Surrogate-model predictions

We ran surrogate HSE06 on N on O's site next to interstitial Mn in monoclinic HfO2 and found that its energy released by the reaction N_O(-1) + Mn_i(-1) → N_O–Mn_i(-2) is -0.03 eV.
When selenium replacing a carbon atom next to a copper atom at an interstitial site in 4H-SiC is calculated with ML-predicted HSE06 (remark: shallow levels aren't counted), the transition level above valence band (0/-1) is 3.07 eV.
When interstitial Na paired with the Ga_Al substitutional defect at nearest-neighbour distance in θ-Al2O3 is calculated with estimated HSE06, the binding energy for Ga_Al(0) + Na_i(-1) → Ga_Al–Na_i(-1) is 0.94 eV.
When a K_Zr substitution paired with a vacant oxygen site in monoclinic ZrO2 is calculated with surrogate HSE06 (remark: shallow levels aren't counted), the +1/-1 thermodynamic level (from VBM) is 1.38 eV.
We ran ML-estimated HSE06 on substitutional carbon on the oxygen sublattice next to tellurium at an oxygen site in beta-Ga2O3 in C2/m (remark: shallow levels aren't counted) and found that its transition level for +6/+4 relative to the VBM is 1.02 eV.
We ran ML-predicted HSE06 on a single Ga atom replacing As directly beside a single Ti atom replacing Ga in zinc-blende GaAs in F-43m (remark: shallow levels aren't counted) and found that its ε(0/-1) referenced to the valence band edge is 0.45 eV.
When C at a substitutional site complexed with vanadium at an interstitial site in diamond cubic silicon in Fd-3m is calculated with ML-estimated HSE06, the pair binding energy (isolated defects minus complex) for (C(Si)–vanadium(i))^+1 from C(Si)^0 + vanadium(i)^+1 is 0.08 eV.